Estimated by a model fitted to DFT

[surrogate HSE06] monoclinic Ga2O3, 1NN complex of Sc substituting for Ga with C at a site normally held by O: binding energy (positive if they attract) (between neutral defects) = -0.63 eV
[surrogate HSE06] C-type Y2O3, Zn occupying one Y site immediately neighbouring Zr occupying one Y site: binding energy (positive if they attract) (between neutral defects) = 4.55 eV
[surrogate HSE06] diamond cubic Si (space group Fd-3m), nearest-neighbour pair of Co at an interstitial site and Li at an interstitial site: binding energy of the complex formed via Co_i(0) + Li_i(+1) + e⁻ → Co_i–Li_i(0) = 0.27 eV
[ML-estimated HSE06] diamond-cubic Ge, carbon replacing a germanium atom beside a silver atom occupying a germanium site: energy gain upon Ag_Ge(-1) + C_Ge(0) → Ag_Ge–C_Ge(-1) = 0.66 eV
[ML-estimated HSE06] beta-Si3N4 (space group P63/m), carbon at a nitrogen site paired with substitutional magnesium on the silicon sublattice: binding energy (positive if they attract) (C_N(+1) + Mg_Si(0) + h⁺ → C_N–Mg_Si(+2)) = 2.73 eV
[estimated HSE06] wurtzite GaN (space group P63mc), Ge on Ga's site next to Hf on Ga's site: equilibrium binding energy at mid-gap = -0.44 eV
[ML-HSE06] litharge-type SnO, N on O's site next to N on O's site: binding energy (positive if they attract) (N_O(-1) + N_O(-1) → N_O–N_O(-2)) = -0.19 eV
[ML-estimated HSE06] tetragonal SrTiO3, one Ga atom in place of a host O atom paired with one H atom in an interstitial position at nearest-neighbour distance: pair binding energy (Ga_O(+5) + H_i(+1) → Ga_O–H_i(+6)) = 0.08 eV